Properties predicted by machine learning for possibly hypothetical materials.

| crystal | space group | functional | E_form [eV per atom] |
|---|---|---|---|
| SrRhGa2 | I4/mcm | ML-r²SCAN | -0.62 |
| rubidium yttrium bromide RbYBr4 | C2/c | ML-r2SCAN+rVV10 | -2.12 |